Learned estimates of DFT results for possibly hypothetical materials

| Formula | Space group | System | Theory | Remark | Result |
|---|---|---|---|---|---|
| amorphous SiO2/HfO2 with an oxide layer of Mo, at 10.9×10¹⁴ cations/cm² | - | - | ML-DFT (r2SCAN) | a learned potential made the glass; this method failed a lab check; the HfO2 is largely crystalline | V_t shift -0.245 V |
| interface between Cu(111) and PdSi(011) | - | - | ML-r2SCAN+rVV10 | this method failed a lab check | ideal work of separation (W_sep) 2.83 J/m2 |
| cubic FeOs3Zr3Si2 | P-43m | - | ML-DFT (r2SCAN) | - | shear modulus μ 95 GPa |
| AgIn2 | I4/mcm | (101) surface | ML-DFT (r2SCAN) | - | r2SCAN-calculated sulfur adsorption energy ΔE_S -0.61 eV |
| amorphous Al41Si37N22 oxynitride with 20% N | - | - | ML-r2SCAN with HSE06's shift | a learned potential made the glass; this method failed a lab check | estimated optical gap E_opt from Tauc extrapolation 5.15 eV |
| chalcopyrite ZnSiSb2 | - | V_{Sb} | ML-r2SCAN+rVV10 with HSE06 band edges | further charges may be stable | (0/-1) defect level above the top of the valence band 0.16 eV |
| triclinic Ta2BaF12 | P-1 | Mn_{Ta} | ML-r2SCAN+rVV10 with HSE06 band edges | further charges may be stable | (0/-1) defect level above the top of the valence band 3.10 eV |
| Au(111) on Ti2N(110) (anti-rutile structure) | - | - | ML-r2SCAN+rVV10 | this method failed a lab check | ideal work of separation (W_sep) 3.36 J/m2 |